Calculated results with some random noise added

4H-carborundum, B$_\text{Si}$–Be$_\text{Si}$ pair; approximate hybrid DFT (HSE06); transition level above valence band (-1/-2) 1.42 eV
zinc-blende AlAs (space group F-43m), Si on Al's site next to a vacancy of Al; approximate hybrid DFT (HSE06) (remark: Si_Al–v_Al can rearrange into a lower defect; v_Al can rearrange into a lower defect); binding energy (positive if they attract) (between neutral defects) 1.34 eV
A-type lanthanum sesquioxide, Zr$_\text{La}$–O$_\text{i}$ pair; approximate hybrid DFT (HSE06); transition level above valence band (+1/-1) 1.83 eV
sinoite (disilicon dinitride oxide), C$_\text{N}$–C$_\text{N}$ pair; approximate hybrid DFT (HSE06); transition level above valence band (0/-1) 2.56 eV
sapphire (aluminum(III) oxide), C$_\text{Al}$–O$_\text{i}$ pair; approximate hybrid DFT (HSE06) (remark: some electrons of C_Al–O_i(-5) may be the host's own; C_Al–O_i(-5) may not be converged); transition level above valence band (-3/-5) 7.11 eV
diamond-cubic carbon (space group No. 227), Al$_\text{i}$ migration, charge state +3; approximate DFT (r2SCAN); migration barrier (in all three dimensions) 1.96 eV
monoclinic hafnium(IV) oxide (space group No. 14), C$_\text{i}$ migration, charge state +4; approximate DFT (r2SCAN); migration barrier (along [0 0 1]) 0.31 eV
wurtzite aluminium nitride (space group No. 186), diffusion of the S$_\text{N}$-V$_\text{N}$ complex, charge state +2; approximate DFT (r2SCAN) (remark: The guest and the vacancy have formal charges of one sign, so they may repel, and be kept together only by the definition); migration barrier (within the (0 0 1) plane) 4.51 eV
monoclinic zirconium(IV) oxide (space group No. 14), Cl$_\text{O}$–Y$_\text{Zr}$ pair; approximate hybrid DFT (HSE06); binding energy (positive if they attract) (Cl_O(0) + Y_Zr(-1) → Cl_O–Y_Zr(-1)) 0.47 eV
diamond cubic elemental silicon (space group No. 227), C$_\text{Si}$–Cr$_\text{i}$ pair; approximate hybrid DFT (HSE06); transition level above valence band (+1/0) 0.23 eV
rhombohedral lanthanum aluminium oxide, F$_\text{O}$–Hf$_\text{Al}$ pair; approximate hybrid DFT (HSE06); binding energy (positive if they attract) (between neutral defects) -0.53 eV
α-gallium mononitride, C$_\text{Ga}$–H$_\text{i}$ pair; approximate hybrid DFT (HSE06); transition level above valence band (+2/0) 2.24 eV
bcc wolfram (space group No. 229), diffusion of the Ge$_\text{W}$-V$_\text{W}$ complex; approximate DFT (r2SCAN); migration barrier (in all three dimensions) 2.59 eV
HfZrO4 (space group Pc), C on O's site next to Y on Zr's site, an ordered alloy; approximate hybrid DFT (HSE06); binding energy (positive if they attract) (C_O(-2) + Y_Zr(-1) → C_O–Y_Zr(-3)) -0.27 eV
molybdenite (moly disulfide) (space group No. 194), C$_\text{S}$; approximate hybrid DFT (HSE06); transition level below conduction band (0/-1) 0.44 eV
quartz (silicon(IV) oxide) (space group No. 154), P$_\text{Si}$–V$_\text{Si}$ pair; approximate hybrid DFT (HSE06) (remark: P_Si–v_Si(-1) has rearranged away from the named sites; the host may rearrange around P_Si–v_Si(-1)); binding energy (positive if they attract) (Fermi level at mid-gap) 2.79 eV
CuAu-I ordered In$_{0.5}$Ga$_{0.5}$As, Zn$_\text{Ga}$–Zn$_\text{Ga}$ pair, alloy with ordered site occupancy; approximate hybrid DFT (HSE06); binding energy (positive if they attract) (Fermi level at mid-gap) -0.49 eV
β-Si3N4 (space group P63/m), Al on Si's site next to B on Si's site; approximate hybrid DFT (HSE06); binding energy (positive if they attract) (between neutral defects) 0.39 eV
wurtzite BeO (space group P63mc), vacancy of Be next to a vacancy of O; approximate hybrid DFT (HSE06); transition level above valence band (+1/0) 1.4 eV
orthorhombic yttrium(III) fluoride (space group No. 62), O$_\text{i}$ migration, charge state -2; approximate DFT (r2SCAN); migration barrier (within the (1 0 0) plane) 0.66 eV
α-quartz germanium(IV) oxide (space group No. 152), Ru$_\text{i}$ migration, charge state +1, unpaired electrons: 3; approximate DFT (r2SCAN); migration barrier (along [0 0 1]) 0.48 eV
wurtzite zinc monoxide, Si$_\text{Zn}$–Sn$_\text{Zn}$ pair; approximate hybrid DFT (HSE06); binding energy (positive if they attract) (between neutral defects) 0.22 eV
cubic MgO (magnesium monoxide) (space group No. 225), F$_\text{O}$–Ga$_\text{Mg}$ pair; approximate hybrid DFT (HSE06); binding energy (positive if they attract) (Fermi level at the conduction band's bottom) 1.26 eV
zinc-blende cadmium(II) telluride (space group No. 216), Cl$_\text{Te}$–Cl$_\text{Te}$ pair; approximate hybrid DFT (HSE06) (remark: the host may rearrange around Cl_Te–Cl_Te(0)); binding energy (positive if they attract) (between neutral defects) -0.24 eV
ordered zinc-blende Si$_{0.5}$Ge$_{0.5}$ (space group No. 216), P$_\text{i}$ migration, charge state +1; approximate hybrid DFT (HSE06); migration barrier (in all three dimensions) 0.57 eV
diamond-cubic germanium, Al$_\text{Ge}$–Sn$_\text{Ge}$ pair; approximate hybrid DFT (HSE06); binding energy (positive if they attract) (between neutral defects) 0.2 eV
2H-tungsten(IV) selenide, P$_\text{Se}$–P$_\text{Se}$ pair; approximate hybrid DFT (HSE06) (remark: P_Se–P_Se(-2) has its parts in two layers); binding energy (positive if they attract) (P_Se(-1) + P_Se(-1) → P_Se–P_Se(-2)) 0.33 eV
GaP (space group F-43m), Ar migration by the interstitial mechanism, zinc-blende, charge 0; approximate hybrid DFT (HSE06); migration barrier (in all three dimensions) 0.6 eV
ZrSiO4 (space group I41/amd), interstitial H next to interstitial H; approximate hybrid DFT (HSE06); transition level below conduction band (+2/0) 2.47 eV
zircon-type hafnium(IV) silicate, H$_\text{i}$; approximate hybrid DFT (HSE06); transition level above valence band (+1/-1) 4.67 eV
anatase titanium(IV) oxide (space group No. 141), Al$_\text{Ti}$–Nb$_\text{Ti}$ pair; approximate hybrid DFT (HSE06); binding energy (positive if they attract) (between neutral defects) 3.22 eV
bulk 2H-tungsten(IV) sulfide (space group No. 194), Co$_\text{i}$ migration, charge state 0, unpaired electrons: 1; approximate DFT (r2SCAN); migration barrier (within the (0 0 1) plane) 1.24 eV